Estimated by a model fitted to DFT

Formula; Method; Remark; Work of interfacial separation [J m-2]
P-6m2 MoC(11-20) on R-3m RbLuO2(0001); ML-r²SCAN+rVV10; this method failed a lab check: work of separation; 0.46
pyrite-type PdAs2(110)/monoclinic Hf2Te(100); ML-r²SCAN+rVV10; -; 1.65